crystal & method & remark & work of separation [J/m²] \\
\hline
MgTiO3 (0001) covered by Mg (0001) & ML-r2SCAN+rVV10 & this method failed a lab check & 1.10 \\